A fitted model's guesses for real and hypothetical materials:

[ML-r2SCAN+rVV10] hafnium ditelluride contact to ML germanium selenide: unrelaxed separation energy per unit area = 0.31 J m⁻²
[ML-r2SCAN meta-GGA] BaMg2As2O8 [R-3]: m_h* = 4.0 mₑ
[ML-r2SCAN meta-GGA] SrLaInO4 [Pmc21]: m_h* = 2.18 mₑ
[ML-r2SCAN meta-GGA] Ca6ScCrHg14Pt14(010) surface [Immm]: vacuum work function = 4.12 eV
[ML-r2SCAN meta-GGA] MgCdO2 [R3m]: effective mass of electrons = 0.241 mₑ
[ML-r2SCAN meta-GGA] CsF [Fm-3m]: effective mass of electrons = 0.45 mₑ
[ML-r2SCAN meta-GGA] Y3Co4Si4(011) surface [Immm]: vacuum work function = 3.10 eV
[ML-r2SCAN+rVV10] Bi [C2/m], dilute In solute: enthalpy of solution from the pure element = 0.19 eV